## trigonal AgScSe2(10-12) deposited on hexagonal MoTe2(0001)
ML-r²SCAN+rVV10 with HSE06 band edges results
valence band offset of AgScSe2 with respect to MoTe2: 0.04 eV